Neither calculated nor measured, every value below is a machine-learned model's estimate of what the named method would find. Some random noise has been added.

The ML-estimated HSE06 hybrid DFT prediction for the association energy for neutral defects (energy cost of separating the pair) of nitrogen-site fluorine complexed with nitrogen-site sulfur in zinc-blende boron nitride is 1.2 eV.
[ML-estimated HSE06 hybrid DFT] The binding energy Eb (neutral defects, energy released on pairing) for Cl on Si's site next to interstitial Fe in diamond cubic Si (Fd-3m) is 1.8 eV.
For the Ag(111)/NiSi2(111) (fluorite type) junction incorporating a sheet density of 1.0e15 chlorine atoms per cm² (remark: this method has passed no lab check, and failed one on pairs that react), the ML-estimated r²SCAN+rVV10 work of separation is 1.4 J/m^2.
We consider the CuZn(110)/Mg-terminated KMgF3(001) (cubic perovskite type) junction incorporating 4.2 atoms of fluorine per square nanometre (remark: this method failed a lab check: a work of adhesion's change between two substrates), for which the ML-estimated r²SCAN+rVV10 relaxed separation work is 0.5 J/m^2.
For the pairing energy (positive means attraction) for neutral pair from neutral constituents for Be on Si's site next to interstitial B in diamond cubic Si (Fd-3m), the ML-estimated HSE06 hybrid DFT value is 3.46 eV.
For the Ga–H complex (Ga_{Al}–H_{i}) in corundum (Al2O3), we find the ML-estimated HSE06 hybrid DFT binding energy Eb for neutral pair from neutral constituents (positive = bound) to be 1.29 eV.
Going by ML-estimated HSE06 hybrid DFT, the binding energy (neutral pair from neutral constituents, isolated defects minus complex) for substitutional Si on the O site paired with substitutional Te on the O site (Si(O)–Te(O)) in beta-Ga2O3 should be about -0.36 eV.
